These calculated values have been blurred a little, so none is exact

compound; space group; system; theory; remark; result
sinoite (Si2N2O); -; boron–phosphorus defect pair (B_Si–P_Si); approximate HSE06 hybrid DFT; "some electrons of B_Si–P_Si(-4) may be the host's own; B_Si–P_Si(-4) may not be converged; the host may rearrange around B_Si–P_Si(-4)"; transition level below conduction band (-2/-4) 0.14 eV
3C-SiC; F-43m; Al on Si's site next to a vacancy of Si; approximate HSE06 hybrid DFT; "Al_Si–v_Si(0) can rearrange into a lower defect; Al_Si–v_Si(-1) can rearrange into a lower defect; Al_Si–v_Si can rearrange into a lower defect"; transition level below conduction band (0/-1) 1.5 eV
diamond (C); -; aluminum–oxygen defect pair (Al_C–O_C); approximate HSE06 hybrid DFT; -; transition level below conduction band (-1/-2) 0.46 eV
monoclinic HfO2; P21/c; N on O's site next to interstitial H; approximate HSE06 hybrid DFT; "the host may rearrange around N_O–H_i(+5); N_O–H_i(+5) may not be converged"; transition level below conduction band (+5/+2) 5.03 eV
hexagonal La2O3; P-3m1; Hf on La's site next to Zr on La's site; approximate HSE06 hybrid DFT; a level of Hf_La–Zr_La(-1) may be missing; transition level below conduction band (-1/-2) 0.31 eV
wurtzite GaN; No. 186; fluorine–magnesium defect pair (F_N–Mg_Ga); approximate HSE06 hybrid DFT; -; transition level below conduction band (+1/-1) 0.47 eV
wurtzite AlN; -; germanium–zirconium defect pair (Ge_Al–Zr_Al); approximate HSE06 hybrid DFT; the host may rearrange around Ge_Al–Zr_Al(-2); transition level below conduction band (-1/-2) 0.19 eV
wurtzite ZnO; P63mc; N on O's site; approximate HSE06 hybrid DFT; -; transition level below conduction band (0/-1) 1.09 eV
low quartz (SiO2); -; carbon–potassium defect pair (C_Si–K_i); approximate HSE06 hybrid DFT; -; transition level below conduction band (+1/0) 2.71 eV
hafnon (HfSiO4); -; hafnium vacancy; approximate HSE06 hybrid DFT; -; transition level below conduction band (0/-2) 5.35 eV
cubic BAs; -; arsenic–silicon defect pair (As_B–Si_B); approximate HSE06 hybrid DFT; -; transition level below conduction band (+1/0) 0.7 eV
cubic Sc2O3; Ia-3; Al on Sc's site next to Al on Sc's site; approximate HSE06 hybrid DFT; -; transition level below conduction band (+1/0) 5.07 eV
HfZrO4; No. 7; magnesium–yttrium defect pair (Mg_Hf–Y_Hf), long-range-ordered alloy; approximate HSE06 hybrid DFT; "Mg_Hf–Y_Hf(-3) can rearrange into a lower defect; Mg_Hf–Y_Hf can rearrange into a lower defect"; transition level below conduction band (-1/-3) 3.86 eV
α-Al2O3; -; chlorine–nitrogen defect pair (Cl_O–N_O); approximate HSE06 hybrid DFT; -; transition level below conduction band (+1/0) 5.05 eV
InGaZnO4; No. 10; gallium–oxygen defect pair (Ga_Zn–O_i), long-range-ordered alloy; approximate HSE06 hybrid DFT; -; transition level below conduction band (+1/-1) 1.33 eV